Surrogate-model predictions

We ran estimated r2SCAN+rVV10 on a Bi2Te2Se(0001) (R-3m)/SrSiO3(10-1) (C2/c) stack and found that its interface separation energy is 0.27 J/m2. When a RuGa2(010) (Fddd)/Zn2V2O7(110) (C2/m) stack is calculated with estimated r2SCAN+rVV10, the interface separation energy is 1.04 J/m2.